Surrogate-model predictions

h-BN (space group P63/mmc), (Ta_B–In_B) defect complex | ML-predicted hybrid DFT (HSE06) | pairing energy (positive = bound) for In_B⁰ + Ta_B⁺¹ -> (In_B–Ta_B)⁺¹: 0.69 eV
beta-Ga2O3, (Na_i–Na_i) defect complex | ML-estimated hybrid DFT (HSE06) | pairing energy (positive = bound) for neutral defects: -0.21 eV
theta-Al2O3, (Na_Al–N_O) defect complex | ML-predicted hybrid DFT (HSE06) | pairing energy (positive = bound) for Fermi energy at mid-gap: -0.61 eV
bixbyite In2O3, (Zn_In–Sb_In) defect complex | ML-hybrid DFT (HSE06) | pairing energy (positive = bound) for neutral defects: 2.71 eV
α-quartz GeO2 (space group P3121), (Cu_i–Ti_Ge) defect complex | ML-hybrid DFT (HSE06) | pairing energy (positive = bound) for Ti_Ge⁰ + Cu_i⁺¹ -> (Ti_Ge–Cu_i)⁺¹: 0.21 eV
GaN (gallium nitride), (Cu_i–Mg_Ga) defect complex | ML-predicted hybrid DFT (HSE06) | pairing energy (positive = bound) for Fermi energy at the valence band edge: 1.3 eV
3C-SiC, (Cl_C–Al_Si) defect complex | estimated hybrid DFT (HSE06) | pairing energy (positive = bound) for Fermi energy at the conduction band edge: 1.37 eV
ferroelectric orthorhombic HfO2, (O_i–Y_Hf) defect complex | surrogate hybrid DFT (HSE06) | pairing energy (positive = bound) for Y_Hf⁻¹ + O_i⁺² -> (Y_Hf–O_i)⁺¹: 0.73 eV
wurtzite ZnO (space group P63mc), Mo on Zn's site next to interstitial F | surrogate hybrid DFT (HSE06) | pairing energy (positive = bound) for Mo_Zn⁺³ + F_i⁻¹ -> (Mo_Zn–F_i)⁺²: 1.66 eV
Si, (Fe_i–Bi_Si) defect complex | surrogate hybrid DFT (HSE06) | pairing energy (positive = bound) for Bi_Si⁰ + Fe_i⁰ -> (Bi_Si–Fe_i)⁰: 0.09 eV
cubic BAs (space group F-43m), (Ca_B–As_B) defect complex | ML-hybrid DFT (HSE06) | pairing energy (positive = bound) for As_B⁰ + Ca_B⁻¹ -> (As_B–Ca_B)⁻¹: 0.15 eV
hexagonal La2O3 (space group P-3m1), In on La's site next to interstitial Li | ML-estimated hybrid DFT (HSE06) | pairing energy (positive = bound) for In_La⁻² + Li_i⁺¹ -> (In_La–Li_i)⁻¹: 0.67 eV